* InAs0.75Sb0.25/CdS0.75Se0.25 on InP(001): ML-HSE06 + spin-orbit coupling (remark: this method failed a lab check) electron barrier from the first layer into the second 0.2 eV
* ZnS/ZnS₁₋ₓSeₓ (x = 0.75) heterojunction (substrate: InSb(001)): ML-HSE06 + spin-orbit coupling (remark: this method failed a lab check) electron barrier from the first layer into the second 0.0 eV
* In₀.₀₆₂₅Al₀.₅₆₂₅Ga₀.₃₇₅As₀.₉₃₇₅P₀.₀₆₂₅/Ge heterojunction (substrate: GaAs(110)): ML-HSE06 + spin-orbit coupling (remark: this method failed a lab check) electron barrier from the first layer into the second -0.3 eV
* GaP/InₓAl₁₋ₓP (x = 0.1875) heterojunction (substrate: GaAs(001)): ML-HSE06 + spin-orbit coupling (remark: this method failed a lab check) electron barrier from the first layer into the second -0.2 eV
* AlₓGa₁₋ₓAs (x = 0.25)/InₓGa₁₋ₓAs (x = 0.6875) heterojunction (substrate: InP(001)): ML-HSE06 + spin-orbit coupling (remark: this method failed a lab check) electron barrier from the first layer into the second -0.5 eV
* GaAs₁₋ₓPₓ (x = 0.5)/HgₓMg₁₋ₓS (x = 0.125) heterojunction (substrate: Ge(110)): ML-HSE06 + spin-orbit coupling (remark: this method failed a lab check) electron barrier from the first layer into the second -0.2 eV
* Al₀.₅₆₂₅Ga₀.₄₃₇₅As₀.₃₁₂₅Sb₀.₆₈₇₅/In₀.₂₅Al₀.₇₅As₀.₂₅Sb₀.₇₅ heterojunction (substrate: AlSb(001)): ML-HSE06 + spin-orbit coupling (remark: this method failed a lab check) electron barrier from the first layer into the second 0.2 eV
* GaAs0.375Sb0.625/In0.5Ga0.5As0.375Sb0.625 on GaAs(001): ML-HSE06 + spin-orbit coupling (remark: this method failed a lab check) electron barrier from the first layer into the second -0.3 eV
* Si₁₋ₓGeₓ (x = 0.375)/Si₁₋ₓGeₓ (x = 0.84375) heterojunction (substrate: Si₀.₇₅Ge₀.₂₅(001)): ML-HSE06 + spin-orbit coupling (remark: this method failed a lab check) electron barrier from the first layer into the second 0.2 eV
* CdS₁₋ₓSeₓ (x = 0.8125)/CdTe heterojunction (substrate: CdTe(001)): ML-HSE06 + spin-orbit coupling (remark: this method failed a lab check) electron barrier from the first layer into the second 0.6 eV
* GaAs0.9375Sb0.0625/Cd0.8125Mg0.1875Se on InP(110): ML-HSE06 + spin-orbit coupling (remark: this method failed a lab check) electron barrier from the first layer into the second 0.1 eV
* In₀.₁₈₇₅Al₀.₆₈₇₅Ga₀.₁₂₅N/In₀.₀₆₂₅Al₀.₃₁₂₅Ga₀.₆₂₅N heterojunction (substrate: GaN(0001)): ML-HSE06 + spin-orbit coupling (remark: this method failed a lab check) electron barrier from the first layer into the second -0.1 eV
* AlAs₁₋ₓSbₓ (x = 0.75)/GaP₁₋ₓSbₓ (x = 0.4375) heterojunction (substrate: InP(001)): ML-HSE06 + spin-orbit coupling (remark: this method failed a lab check) electron barrier from the first layer into the second -0.2 eV
* InₓGa₁₋ₓAs (x = 0.3125)/InₓGa₁₋ₓAs (x = 0.0625) heterojunction (substrate: In₀.₉₃₇₅Ga₀.₀₆₂₅P(001)): ML-HSE06 + spin-orbit coupling (remark: this method failed a lab check) electron barrier from the first layer into the second 0.1 eV
* InₓGa₁₋ₓAs (x = 0.125)/InₓAl₁₋ₓAs (x = 0.1875) heterojunction (substrate: In₀.₁₂₅Ga₀.₈₇₅As(001)): ML-HSE06 + spin-orbit coupling (remark: this method failed a lab check) electron barrier from the first layer into the second 0.4 eV
* In₀.₀₆₂₅Al₀.₉₃₇₅As₀.₃₁₂₅P₀.₆₈₇₅/InₓGa₁₋ₓP (x = 0.75) heterojunction (substrate: GaP(001)): ML-HSE06 + spin-orbit coupling (remark: this method failed a lab check) electron barrier from the first layer into the second 0.2 eV
* HgₓMg₁₋ₓSe (x = 0.25)/GaSb heterojunction (substrate: ZnTe(001)): ML-HSE06 + spin-orbit coupling (remark: this method failed a lab check) electron barrier from the first layer into the second 0.3 eV
* GaAs/Al₀.₇₅Ga₀.₂₅As₀.₆₈₇₅Sb₀.₃₁₂₅ heterojunction (substrate: GaP(001)): ML-HSE06 + spin-orbit coupling (remark: this method failed a lab check) electron barrier from the first layer into the second -0.4 eV
* ZnS₁₋ₓTeₓ (x = 0.75)/AlAs₁₋ₓPₓ (x = 0.5) heterojunction (substrate: GaAs(001)): ML-HSE06 + spin-orbit coupling (remark: this method failed a lab check) electron barrier from the first layer into the second -0.5 eV
* Zn₀.₈₇₅Cd₀.₁₂₅Se₀.₃₁₂₅Te₀.₆₈₇₅/ZnTe heterojunction (substrate: InP(001)): ML-HSE06 + spin-orbit coupling (remark: this method failed a lab check) electron barrier from the first layer into the second 0.5 eV
* GaAs₁₋ₓSbₓ (x = 0.4375)/Ge₁₋ₓSnₓ (x = 0.125) heterojunction (substrate: AlAs(001)): ML-HSE06 + spin-orbit coupling (remark: this method failed a lab check) electron barrier from the first layer into the second -0.2 eV
* InₓGa₁₋ₓN (x = 0.125)/MgₓZn₁₋ₓO (x = 0.25) heterojunction (substrate: ZnO(0001)): ML-HSE06 + spin-orbit coupling (remark: this method failed a lab check) electron barrier from the first layer into the second 0.3 eV
* Al₀.₀₆₂₅Ga₀.₉₃₇₅As₀.₅₆₂₅Sb₀.₄₃₇₅/Al₀.₄₃₇₅Ga₀.₅₆₂₅As₀.₉₃₇₅Sb₀.₀₆₂₅ heterojunction (substrate: GaAs(001)): ML-HSE06 + spin-orbit coupling (remark: this method failed a lab check) electron barrier from the first layer into the second 0.1 eV
* GaAs/GaAs₁₋ₓPₓ (x = 0.8125) heterojunction (substrate: GaAs(110)): ML-HSE06 + spin-orbit coupling (remark: this method failed a lab check) electron barrier from the first layer into the second 0.2 eV